Rough figures, taken from calculations and perturbed at random.

The table lists the approximate DFT (r2SCAN) energy to transfer the dopant from the In0.25Ga0.75N interior to the interface for Sc_Ga or Sc_In at the In0.25Ga0.75N/GaN(0001) interface (0.95×10¹⁴ atoms/cm²) (remark: a nearly equal site gives another shift) as -0.03 eV.
As for a vacancy of Sc next to interstitial H in cubic Sc2O3 (Ia-3) (remark: the host may rearrange around v_Sc–H_i(+2); the host may rearrange around v_Sc–H_i(+1)), the (2+/1+) defect level above the top of the valence band with approximate DFT (r2SCAN) comes out at about -0.13 eV.
Within the approximate DFT (r2SCAN) approximation, the association energy for N_Ge[0] + Si_Ge[0] → (N_Ge–Si_Ge)[0] (isolated defects minus complex) for N on a lattice site complexed with Si on a lattice site in α-Ge takes the value 0.16 eV.
If approximate DFT (r2SCAN) is used for Sc_Al or Sc_Ga at the Al0.5Ga0.5As/GaAs(001) interface (1.56×10¹⁴ atoms/cm²), the resulting ΔE (substituting for Al in bulk Al0.5Ga0.5As, relative to the main interface site) is about 0.02 eV.
This section concerns F-43m InP(110) covered by Cc BiScO3(010), whose conduction-band offset (film minus the substrate) in approximate r2SCAN+rVV10 with HSE06 band edges is 0.0 eV.
Checked the approximate DFT (r2SCAN) partitioning energy (bulk In0.5Ga0.5P minus bulk GaAs) for Si in place of Ga or In at the interface of In0.5Ga0.5P on GaAs(001) (1.56×10¹⁴ per cm²) and got -0.15 eV.
For a vacancy of Si next to interstitial Li in alpha-quartz SiO2 (P3221) (remark: the atom fills the vacancy; v_Si–Li_i(-3) may not be converged; v_Si(-4) may not be converged; the host may rearrange around Li_i(-1)), approximate hybrid DFT (HSE06) gives the association energy for Fermi energy at the conduction band edge (isolated defects minus complex) as 4.05 eV.
Turning to La diffusing interstitially in ordered ferroelectric Hf0.5Zr0.5O2 (q = +3) (remark: r2SCAN's barrier changed by -0.43 eV from the smaller supercell to the larger, so it may not be converged in the cell's size; In r2SCAN a form with the displaced host atom further from the guest, or the host further rearranged, lies up to 0.4 eV below the lowest compact form; The r2SCAN search in 96 sites also met a path whose top is at only about 2.9 eV; The lowest form's or the saddle's largest moves, in the smaller cell and then in HSE06, add up to over 0.8 Å, so HSE06's value is less sure), the approximate DFT (r2SCAN) [0 0 1] migration barrier amounts to 3.29 eV.
Next is In-doped a-Ti0.50Si0.50/Si contact sample 9 (dopant on Si site 4, layer 3, coordination: 1 Ti + 4 Si), where approximate r2SCAN (VASP, relaxed, force limit: 0.02, k points: 4, spin orbit: False) puts the ΔΦBn at about 0.38 eV.
Q: What is the approximate PBE0 (2+/1+) defect level above the top of the valence band for Hf on the Si site complexed with a Cu interstitial in α-quartz SiO2? A: 1.66 eV.
Estimated association energy for La_Hf[1-] + P_Si[3-] → (La_Hf–P_Si)[4-] (isolated defects minus complex) for La on the Hf site complexed with P on the Si site in HfSiO4 (I4_1/amd, No. 141) (remark: La_Hf–P_Si(-4) has rearranged away from the named sites; some electrons of La_Hf–P_Si(-4) may be the host's own; La_Hf–P_Si(-4) may not be converged; some electrons of P_Si(-3) may be the host's own) (approximate PBE0): -0.25 eV.
Estimated migration energy (Em) for three-dimensional transport for vacancy-mediated F diffusion on the O sublattice in bixbyite Y2O3 (q = +1) (approximate DFT (r2SCAN)): about 2.03 eV.
The table lists the approximate r2SCAN+rVV10 with HSE06 band edges valence-band offset (bottom layer minus the top layer) for a WSeTe/MoSSe van der Waals heterostructure (remark: this method failed a lab check: barrier for holes) as about -0.9 eV.
Question: For C on the O site complexed with Ga on the Al site in corundum (Al2O3) (remark: C_O–Ga_Al(+6) may not be converged; C_O–Ga_Al(+4) may not be converged), what is the (6+/4+) defect level above the top of the valence band in approximate hybrid DFT (HSE06)? Answer: 0.45 eV.
For Zr on the Y site complexed with a H interstitial in C-type Y2O3, approximate hybrid DFT (HSE06) gives the association energy for Zr_Y[1+] + H_i[1+] → (Zr_Y–H_i)[2+] (isolated defects minus complex) as -0.15 eV.
